# Surrogate-model predictions for possibly hypothetical materials (not first-principles results)

Q: What does ML-r2SCAN+rVV10 give for Fr2CrSe2 (Ibam)?
A: The hole effective mass m_h* is 8 m_e.

Task: estimate the ML-DD-RSH-CAM result for interstitial Li in CdGa4O7 (C2/c) (remark: further charges may be stable).
Answer: transition level ε(+/0) measured from the VBM 5.4 eV

Task: estimate the ML-r2SCAN+rVV10 result for v(Se)^0 in SrCaPbSe3 (I4mm) (selenium-rich environment).
Answer: formation energy E_f 3.7 eV

Task: estimate the ML-r2SCAN meta-GGA result for the (221) surface of CuNiGa2 (Cmcm).
Answer: adsorption energy E_ads of F at the r2SCAN level -0.6 eV

Task: estimate the ML-r2SCAN+rVV10 result for cubic ZrN(100) on top of cubic SnF3(100) (remark: this method failed a lab check).
Answer: interfacial work of separation 1.7 J m⁻²

Task: estimate the ML-r2SCAN meta-GGA result for BaGeAs2O6 (Pa-3).
Answer: CBM effective mass 0.6 m_e

Q: What does ML-r2SCAN+rVV10 give for RbPbAsS4 (P2_12_12_1) (remark: without LO-TO splitting)?
A: The highest optical phonon frequency at Γ is 421 cm^-1.

Q: What does ML-r2SCAN meta-GGA give for Ca4TiSnIr2O11 (R-3m)?
A: The K_0 is 170 GPa.